Ag5SnPd7Au3 in I4/mmm, no. 139; ML-r2SCAN meta-GGA; ΔEf -0.2 eV/atom
B2O3-K2O-SiO2 glass (31.9 mol% SiO2 and 23.5 mol% K2O, balance B2O3); ML-r²SCAN+rVV10 (remark: a learned potential made the glass); mass density ρm 2.1 g cm⁻³
Rh2AlSi in P21, no. 4; ML-r2SCAN meta-GGA; K0 203 GPa
4H-SiC–a-Nd0.6Hf0.4O1.46N0.16 interface; ML-r²SCAN with hybrid band edges (remark: a learned potential made the glass; this method failed a lab check; 4f levels left out); ΔEc (barrier for electrons) 0.3 eV
ZrPd2O6 in P-31m, no. 162; ML-r²SCAN+rVV10 and HSE06; electronic part of the relative permittivity (εel) 7.2
ZrB3 in P-62m, no. 189; ML-r2SCAN meta-GGA; average linear thermal expansivity at T = 300 K 5 ×10⁻⁶ K⁻¹
LiSn2 in P6/mmm, (0001) surface; ML-r2SCAN meta-GGA; WF 3.8 eV
Zr2AuC3 in Immm, no. 71; ML-r2SCAN meta-GGA; estimated bandgap energy 0.0 eV
ordered CuGa0.5Al0.5Se2 in I-4, no. 82; ML-r²SCAN+rVV10; average lattice thermal conductivity κL at 300 K without isotope scattering (Boltzmann transport equation, r2SCAN) 7 W/m·K
ordered CoSb1.5As0.5 in Pm, no. 6; ML-r2SCAN meta-GGA; ΔEf -0.1 eV/atom
amorphous Si49Zn33B18 oxide; ML-r²SCAN+rVV10 (remark: a learned potential made the glass); E-modulus 58 GPa
α-Cr, isolated Zr solute atom; ML-r2SCAN meta-GGA; solution enthalpy referenced to the pure solute element 1.8 eV
Sc4C2SI(10-11) surface in R-3m, no. 166; ML-r2SCAN meta-GGA; WF 3.5 eV
MgZrSe3 in R-3, no. 148, Zr-site vacancy (VZr); ML-HSE06 hybrid DFT (remark: further charges may be stable); acceptor ionization energy (0/-) 0.8 eV
KNd2AgSe4 in P2/m, no. 10; ML-HSE06 hybrid DFT (remark: 4f levels left out); estimated bandgap energy 2.0 eV
La3NdSn4O14 in R-3m, (11-20) surface; ML-RPBE; RPBE adsorption energy of H -1.1 eV